Estimates, from a fitted model

Columns: ML-estimated thermal conductivity κ [W/(m K)]; ML-estimated highest phonon frequency [cm⁻¹]; ML-estimated bulk modulus [GPa]; ML-estimated volume per atom [Å³]; ML-estimated fusion temperature [K]
Li2Te2Mo2S13 | 1.5 530 27.2 22.1 829
CdGa2GeS6 | 1.5 420 42.3 22.4 1203
Ho2Fe2S5 | 1.7 370 82 19.57 1675
Sn0.97B0.03O2 | 58 840 212 11.74 2073
LuSmO3 (Pnma) | 2.3 630 159 13.93 2529
Cs3PtCl7 | 0.57 330 12.2 32.1 752
Mg2MoCl2O12 | 2.1 1300 24.9 14.33 621
EuH3Se3 (P63/m) | 1.7 1700 23.9 18.64 689